At the ML-r²SCAN+rVV10 shifted to the HSE06 gap level, ordered In2.25Ga0.75AgSe5 (P4/mmm) shows a birefringence at 589 nm of 0.054.

At the ML-r²SCAN+rVV10 shifted to the HSE06 gap level, BeCaSrSbAs (Cmc2_1) shows a birefringence at 589 nm of 0.226.

At the ML-r²SCAN+rVV10 shifted to the HSE06 gap level, C6H10N4O8S2Co (P-1) shows a birefringence at 589 nm of 0.193.

At the ML-r²SCAN+rVV10 shifted to the HSE06 gap level, AlKSiTeBr4O17 (P2) shows a birefringence at 589 nm of 0.055.

At the ML-r²SCAN shifted to the HSE06 gap level, Sb3AsP6O24 (R3) shows a birefringence at 589 nm of 0.0091.

According to ML-r²SCAN+rVV10 shifted to the HSE06 gap, Rb2Pb2S3 (C2/c) has a birefringence at 589 nm of 0.26.

At the ML-r²SCAN+rVV10 shifted to the HSE06 gap level, Rb7O2Br3 (I4/mmm) shows a birefringence at 589 nm of 0.051.

At the ML-r²SCAN+rVV10 shifted to the HSE06 gap level, C7H5KO5Mo (P-1) shows a birefringence at 589 nm of 0.152.

At the ML-r²SCAN+rVV10 shifted to the HSE06 gap level, Li2KAsSe4 (I-42m) shows a birefringence at 589 nm of 0.081.

At the ML-r²SCAN shifted to the HSE06 gap level, PdSrBaF6 (Aea2) shows a birefringence at 589 nm of 0.034.

At the ML-r²SCAN+U shifted to the HSE06 gap level, ScVO3 (Imma) shows a birefringence at 589 nm of 0.150.

According to ML-r²SCAN+U shifted to the HSE06 gap, WAl2CoO8 (Cmmm) has a birefringence at 589 nm of 0.50.